{"formula": "rhombohedral InNiMgZr", "sg": "No. 166", "xc": "ML-DFT-r2SCAN", "hydrostatic bulk modulus [GPa]": 93}
{"formula": "tetragonal TaGdSb", "sg": "No. 129", "xc": "ML-r2SCAN+rVV10", "hydrostatic bulk modulus [GPa]": 102}
{"formula": "tetragonal Y₈Ge₅S", "sg": "No. 82", "xc": "ML-DFT-r2SCAN", "hydrostatic bulk modulus [GPa]": 72}
{"formula": "triclinic Ru₄Ra₄O₁₁", "sg": "No. 1", "xc": "ML-DFT-r2SCAN", "hydrostatic bulk modulus [GPa]": 98}
{"formula": "orthorhombic Ga₄CuPtMg₂", "sg": "No. 38", "xc": "ML-DFT-r2SCAN", "hydrostatic bulk modulus [GPa]": 92}
{"formula": "Sr3Ru2", "sg": "R-3c", "xc": "ML-DFT-r2SCAN", "hydrostatic bulk modulus [GPa]": 36}
{"formula": "MoMnCu", "sg": "Imma", "xc": "ML-DFT-r2SCAN", "hydrostatic bulk modulus [GPa]": 165}
{"formula": "monoclinic Mo₃Mn₂Co₂", "sg": "No. 12", "xc": "ML-DFT-r2SCAN", "hydrostatic bulk modulus [GPa]": 184}
{"formula": "SrAg6Rb4", "sg": "P-6", "xc": "ML-DFT-r2SCAN", "hydrostatic bulk modulus [GPa]": 16}
{"formula": "ScZnNiGe", "sg": "Pmmm", "xc": "ML-DFT-r2SCAN", "hydrostatic bulk modulus [GPa]": 114}
{"formula": "tetragonal Nb₂YRb₂O₇Cl", "sg": "No. 123", "xc": "ML-DFT-r2SCAN", "hydrostatic bulk modulus [GPa]": 56}
{"formula": "monoclinic NaSH", "sg": "No. 11", "xc": "ML-r2SCAN+rVV10", "hydrostatic bulk modulus [GPa]": 19}
{"formula": "CaYMn6B4", "sg": "Pmmm", "xc": "ML-DFT-r2SCAN", "hydrostatic bulk modulus [GPa]": 111}
{"formula": "monoclinic Cu₅Zn", "sg": "No. 10", "xc": "ML-DFT-r2SCAN", "hydrostatic bulk modulus [GPa]": 155}
{"formula": "Nb6BBi", "sg": "Pm-3", "xc": "ML-DFT-r2SCAN", "hydrostatic bulk modulus [GPa]": 179}
{"formula": "K3Ce2PuSe6", "sg": "C2/m", "xc": "ML-r2SCAN+rVV10", "hydrostatic bulk modulus [GPa]": 35}
{"formula": "LaYMg8Zn8Au2", "sg": "Pmmn", "xc": "ML-DFT-r2SCAN", "hydrostatic bulk modulus [GPa]": 66}
{"formula": "tetragonal CrNi₂SbO₆", "sg": "No. 87", "xc": "ML-r2SCAN+U", "hydrostatic bulk modulus [GPa]": 210}
{"formula": "monoclinic InAuPd₄", "sg": "No. 12", "xc": "ML-DFT-r2SCAN", "hydrostatic bulk modulus [GPa]": 163}
{"formula": "monoclinic C₆H₆CdBr₂N₄", "sg": "No. 14", "xc": "ML-r2SCAN+rVV10", "hydrostatic bulk modulus [GPa]": 13}
{"formula": "Y15Hf2FeCu8Pd4", "sg": "I-4m2", "xc": "ML-DFT-r2SCAN", "hydrostatic bulk modulus [GPa]": 73}
{"formula": "cubic Rh₇Mo", "sg": "No. 225", "xc": "ML-DFT-r2SCAN", "hydrostatic bulk modulus [GPa]": 289}
{"formula": "orthorhombic ZnTiGe", "sg": "No. 46", "xc": "ML-DFT-r2SCAN", "hydrostatic bulk modulus [GPa]": 119}
{"formula": "LaNdFeC", "sg": "P63/mmc", "xc": "ML-DFT-r2SCAN", "hydrostatic bulk modulus [GPa]": 55}
{"formula": "paraelectric K₂SeO₄", "xc": "ML-DFT-r2SCAN", "hydrostatic bulk modulus [GPa]": 29}
{"formula": "orthorhombic SnHgAg₂Te₂Se₂", "sg": "No. 42", "xc": "ML-r2SCAN+rVV10", "hydrostatic bulk modulus [GPa]": 44}
{"formula": "CsFe2GeN2", "sg": "P21/m", "xc": "ML-DFT-r2SCAN", "hydrostatic bulk modulus [GPa]": 31}
{"formula": "Y5Al3", "sg": "I4/mcm", "xc": "ML-DFT-r2SCAN", "hydrostatic bulk modulus [GPa]": 55}
{"formula": "BaSnAsO", "sg": "P-3m1", "xc": "ML-DFT-r2SCAN", "hydrostatic bulk modulus [GPa]": 48}
{"formula": "hexagonal BiTa₃Se₆", "sg": "No. 182", "xc": "ML-DFT-r2SCAN", "hydrostatic bulk modulus [GPa]": 59}
{"formula": "orthorhombic ZrAg₅Pt₆", "sg": "No. 71", "xc": "ML-DFT-r2SCAN", "hydrostatic bulk modulus [GPa]": 176}
{"formula": "orthorhombic BiPO₄", "sg": "No. 63", "xc": "ML-DFT-r2SCAN", "hydrostatic bulk modulus [GPa]": 73}